Crystal; Functional; Remark; Result
cubic Cu(111)/orthorhombic LaRhO3(001) contact; ML-r²SCAN+rVV10 with HSE06 band edges; this method failed a lab check; electron barrier 0.87 eV
amorphous S0.38As0.35Ge0.27; ML-r²SCAN+rVV10; a learned potential made the glass; Young's modulus 27.7 GPa
orthorhombic Ag2GeS3(100)/rhombohedral RbTmO2(0001); ML-r²SCAN+rVV10; this method failed a lab check; work of separation 0.35 J/m²
tetragonal Nb5Se4(100)/cubic YPt2(111); ML-r²SCAN+rVV10; this method failed a lab check; work of separation 1.79 J/m²